Formula & Method & Remark & Work of separation [J/m²] \\
\hline
bilayer Co2As4S3Cl2 & ML-r²SCAN+rVV10 & this method failed a lab check & 0.33 \\
Ca2CuO2Cl2 (2L) & ML-r²SCAN+rVV10 & this method failed a lab check & 0.31 \\
Pt2PdSe6 (2L) & ML-r²SCAN+rVV10 & this method failed a lab check & 0.37 \\
AgAlP2Se6 (2L) & ML-r²SCAN+rVV10 & this method failed a lab check & 0.26 \\
bilayer Mg2Ga2Se5 & ML-r²SCAN+rVV10 & this method failed a lab check & 0.25 \\
bilayer PbO & ML-r²SCAN+rVV10 & this method failed a lab check & 0.35 \\
NaNbCl6 (2L) & ML-r²SCAN+rVV10 & this method failed a lab check & 0.22 \\
CrGeTe3 (2L) & ML-r²SCAN+rVV10 & this method failed a lab check & 0.29 \\
Ti2PI2 (2L) & ML-r²SCAN+rVV10 & this method failed a lab check & 0.29 \\
CoSb2O3Br2 (2L) & ML-r²SCAN+rVV10 & this method failed a lab check & 0.25 \\
bilayer InOBr & ML-r²SCAN+rVV10 & this method failed a lab check & 0.21 \\
bilayer Ni(SeH)2 & ML-r²SCAN+rVV10 & this method failed a lab check & 0.42 \\